According to ML-r²SCAN+rVV10 with HSE06 band edges, the trirutile-type Bi2MgO6(100)/matlockite-type BaHCl(001) interface has a valence offset (film less substrate) of -1.08 eV.
At the ML-r²SCAN+rVV10 with HSE06 band edges level, R-3m TlSbTe2(0001) on P63mc CdS(10-10) shows a valence offset (film less substrate) of 1.81 eV.
According to ML-r²SCAN+rVV10 with HSE06 band edges, the cubic CdF2(110)/rhombohedral Al2O3(0001) interface has a valence offset (film less substrate) of -1.81 eV.
According to ML-r²SCAN+rVV10 with HSE06 band edges, P3221 SiO2(10-10) on P2/c Lu2WO6(101), fit 2 has a valence offset (film less substrate) of -0.45 eV.
At the ML-r²SCAN+rVV10 with HSE06 band edges level, the cubic MgAl2O4(100)/monoclinic Ga2O3(100) interface, lattice match 2 shows a valence offset (film less substrate) of -0.90 eV.
At the ML-r²SCAN+rVV10 with HSE06 band edges level, the rhombohedral Bi2Se3(0001)/cubic BaF2(111) interface shows a valence offset (film less substrate) of 3.19 eV.
At the ML-r²SCAN+rVV10 with HSE06 band edges level, P4/nmm BiOBr(001) on Pm-3m SrMnO3(100) shows a valence offset (film less substrate) of -1.46 eV.
According to ML-r²SCAN+rVV10 with HSE06 band edges, the tetragonal AgInSe2(110)/stannite-type Cu2CdGeTe4(110) interface has a valence offset (film less substrate) of -0.47 eV.
At the ML-r²SCAN+rVV10 with HSE06 band edges level, Fmmm Rb2P3(111) on F-43m AlP(100) shows a valence offset (film less substrate) of 1.11 eV.
At the ML-r²SCAN+rVV10 with HSE06 band edges level, the tetragonal BaHfN2(001)/trigonal BaZnO2(01-12) interface shows a valence offset (film less substrate) of 2.11 eV.
At the ML-r²SCAN+rVV10 with HSE06 band edges level, the rock-salt NiO(100)/trigonal Sm2O2Se(01-11) interface (remark: 4f levels left out) shows a valence offset (film less substrate) of -0.64 eV.
According to ML-r²SCAN+rVV10 with HSE06 band edges, the orthorhombic BaB2Se6(001)/hexagonal Al5C3N(0001) interface has a valence offset (film less substrate) of -1.18 eV.
According to ML-r²SCAN+rVV10 with HSE06 band edges, the tetragonal La2O2Te(103)/cubic CaS(100) interface has a valence offset (film less substrate) of 1.24 eV.
At the ML-r²SCAN+rVV10 with HSE06 band edges level, Pcca BiGaO3(100) on Imma SiB3(110) shows a valence offset (film less substrate) of -1.66 eV.
At the ML-r²SCAN+rVV10 with HSE06 band edges level, the trigonal ZrS2(0001)/Nowotny–Juza LiZnN(110) interface shows a valence offset (film less substrate) of -0.84 eV.
At the ML-r²SCAN+rVV10 with HSE06 band edges level, the cubic LiBr(100)/cubic VFeSb(110) interface shows a valence offset (film less substrate) of -3.32 eV.
At the ML-r²SCAN+rVV10 with HSE06 band edges level, the trigonal ZrS2(0001)/kesterite-type Cu2ZnSnS4(100) interface shows a valence offset (film less substrate) of 0.01 eV.
At the ML-r²SCAN+rVV10 with HSE06 band edges level, I4/mmm Sr2TiO4(001) on P42/nmc ZrO2(001) shows a valence offset (film less substrate) of 1.53 eV.
According to ML-r²SCAN+rVV10 with HSE06 band edges, the rhombohedral RbHoSe2(10-14)/NaCl-type LiI(110) interface (remark: 4f levels left out) has a valence offset (film less substrate) of 0.87 eV.
According to ML-r²SCAN+rVV10 with HSE06 band edges, the rhombohedral Sr2NBr(10-14)/monoclinic BiVO4(010) interface has a valence offset (film less substrate) of 1.87 eV.
At the ML-r²SCAN+rVV10 with HSE06 band edges level, the orthorhombic Ag3AsS4(010)/tetragonal SnO2(100) interface shows a valence offset (film less substrate) of 2.38 eV.
At the ML-r²SCAN+rVV10 with HSE06 band edges level, the stannite-type Ag2ZnSnS4(103)/cubic SrTiO3(110) interface shows a valence offset (film less substrate) of 1.88 eV.
According to ML-r²SCAN+rVV10 with HSE06 band edges, the cubic ScPdSb(110)/tetragonal CuGaSe2(110) interface has a valence offset (film less substrate) of 0.90 eV.
At the ML-r²SCAN+rVV10 with HSE06 band edges level, the tetragonal InGaSb2(100) [zincblende (110)]/cubic Li2S(110) interface shows a valence offset (film less substrate) of 2.44 eV.